Estimates, from a fitted model

For each compound: ML-estimated volume per atom V₀ [Å³]; ML-estimated melting point [kelvins]; ML-estimated energy of formation [eV/atom]; ML-estimated polycrystalline bulk modulus [GPa]
Ag2TaCuSe4 (Fddd) is 26, 1087, -0.49, 25
H<sub>5</sub>N<sub>7</sub>PSb is 10.9, 552, -0.03, 25
Ge<sub>6</sub>Mo<sub>6</sub>Sm is 16.2, 1874, -0.32, 180
Zr<sub>0.9</sub>Hf<sub>0.1</sub>Au<sub>3</sub> is 17.7, 1712, -0.56, 160
NiSnSr is 25, 1258, -0.49, 53
BaGdSe<sub>3</sub>Tl is 31, 1497, -1.77, 37
GaLiMo<sub>2</sub>S<sub>8</sub> is 23, 1024, -0.69, 25
SbF5 is 15.1, 374, -2.26, 14
Hf<sub>4</sub>Pd is 21, 1827, -0.31, 120
Ge<sub>2</sub>HoIr<sub>2</sub> (I4/mmm) is 17.2, 2044, -0.80, 160
Ba<sub>2</sub>MoO<sub>6</sub>Tb is 14.9, 2324, -3.05, 140
F<sub>4</sub>PbPd is 15.7, 982, -1.99, 65
Zn<sub>2</sub>AsH<sub>2</sub>CS<sub>7</sub> is 20, 672, -0.35, 19
Te<sub>0.94</sub>S<sub>0.06</sub> is 33, 650, -0.01, 20
Ag<sub>3</sub>Sb<sub>0.97</sub>P<sub>0.03</sub> is 19.0, 863, 0.01, 80
K2ZnCr2O14 is 15.4, 639, -1.14, 25